1. ordered Mg$_{0.5}$Cd$_{0.5}$Se [I-42d], native selenium interstitial: ML-r²SCAN+rVV10 with HSE06 band edges (remark: further charges may be stable) acceptor ionization energy (0/-) 2.42 eV
2. MgHgSeS [P-42$_1$m], nitrogen incorporated on the selenium sublattice: ML-r²SCAN with HSE06 band edges (remark: further charges may be stable) acceptor ionization energy (0/-) 0.48 eV
3. RbKNaAs [P-3m1], missing rubidium atom: ML-r²SCAN+rVV10 with HSE06 band edges (remark: further charges may be stable) acceptor ionization energy (0/-) 0.32 eV
4. SrZr(PO$_4$)$_2$ [P-1], nickel incorporated on the zirconium sublattice: ML-hybrid DFT (HSE06) (remark: further charges may be stable) acceptor ionization energy (0/-) 0.95 eV
5. SbAs$_3$Te$_6$ [Cm], tungsten incorporated on the antimony sublattice: ML-r²SCAN+rVV10 with HSE06 band edges (remark: further charges may be stable) acceptor ionization energy (0/-) 0.42 eV
6. RhSnF$_7$ [Imma], tin antisite on the fluorine site: ML-r²SCAN with HSE06 band edges (remark: further charges may be stable) acceptor ionization energy (0/-) 3.03 eV
7. Sr$_2$Ga$_2$GeO$_7$ [P2$_1$], nitrogen incorporated on the oxygen sublattice: ML-hybrid DFT (HSE06) (remark: further charges may be stable) acceptor ionization energy (0/-) 2.26 eV
8. In$_2$Ge$_2$O$_7$ (indium digermanate) [Fd-3m], magnesium incorporated on the indium sublattice: ML-DD-RSH-CAM (remark: further charges may be stable) acceptor ionization energy (0/-) 1.61 eV
9. SnO$_2$ (tin(IV) oxide) [P4$_2$/mnm], lithium incorporated on the tin sublattice: ML-PBE0 (remark: further charges may be stable) acceptor ionization energy (0/-) 1.62 eV
10. Sr$_6$Si$_2$Ge [Pnnm], missing strontium atom: ML-r²SCAN with HSE06 band edges (remark: further charges may be stable) acceptor ionization energy (0/-) 0.10 eV
11. Li$_2$SrCr$_2$Se$_5$ [P3m1], selenium antisite on the lithium site: ML-r²SCAN+rVV10 with HSE06 band edges (remark: further charges may be stable) acceptor ionization energy (0/-) 0.83 eV
12. Rb$_4$Hf$_3$Ag$_8$Te$_{12}$ [P2$_1$/c], carbon incorporated on the tellurium sublattice: ML-r²SCAN with HSE06 band edges (remark: further charges may be stable) acceptor ionization energy (0/-) 0.41 eV
13. InAsS$_4$ [I-4], phosphorus incorporated on the sulfur sublattice: ML-r²SCAN+rVV10 with HSE06 band edges (remark: further charges may be stable) acceptor ionization energy (0/-) 1.67 eV
14. krieselite (Al$_2$GeO$_4$F$_2$), sulfur incorporated on the fluorine sublattice: ML-hybrid DFT (HSE06) (remark: further charges may be stable) acceptor ionization energy (0/-) 3.86 eV
15. BaZnO$_2$ (barium zinc oxide) [Cmcm], nitrogen incorporated on the oxygen sublattice: ML-hybrid DFT (HSE06) (remark: further charges may be stable) acceptor ionization energy (0/-) 1.90 eV
16. RbZnRhF$_6$ [Imma], missing rhodium atom: ML-r²SCAN with HSE06 band edges (remark: further charges may be stable) acceptor ionization energy (0/-) 1.61 eV
17. GaAl3N4 [Pm], N vacancy: ML-DD-RSH-CAM (remark: further charges may be stable) acceptor ionization energy (0/-) 5.04 eV
18. ordered Mg$_{0.125}$Zn$_{0.875}$Se [F-43m], lithium incorporated on the zinc sublattice: ML-hybrid DFT (HSE06) (remark: further charges may be stable) acceptor ionization energy (0/-) 0.12 eV
19. Al$_2$Ag$_7$PoBiTe$_7$ [P-1], missing silver atom: ML-DD-RSH-CAM (remark: further charges may be stable) acceptor ionization energy (0/-) 0.02 eV
20. Zn$_2$Si$_2$SbAs$_3$ [C2], platinum incorporated on the zinc sublattice: ML-DD-RSH-CAM (remark: further charges may be stable) acceptor ionization energy (0/-) 0.83 eV
21. ordered CdTe$_{0.25}$Se$_{0.75}$ [P-43m], tellurium antisite on the cadmium site: ML-DD-RSH-CAM (remark: further charges may be stable) acceptor ionization energy (0/-) 1.80 eV
22. ZrS$_2$ (zirconium disulphide) [R-3m], interstitial hydrogen atom: ML-hybrid DFT (HSE06) (remark: further charges may be stable) acceptor ionization energy (0/-) 1.68 eV
23. AgMgPO$_4$ [Pnma], nitrogen incorporated on the oxygen sublattice: ML-DD-RSH-CAM (remark: further charges may be stable) acceptor ionization energy (0/-) 2.81 eV
24. MgSn(BO$_3$)$_2$ [R-3], nitrogen incorporated on the oxygen sublattice: ML-DD-RSH-CAM (remark: further charges may be stable) acceptor ionization energy (0/-) 4.87 eV